formula; symmetry; method; result
Ti2HfC3; P-3m1, no. 164; ML-r²SCAN, quasi-harmonic to first order; average linear CTE at room temperature (r2SCAN) 6 ppm/°C
GdSc8Zn2N4; R-3m, no. 166; ML-DFT (PBEsol); ρ(300 K) 59 μΩ cm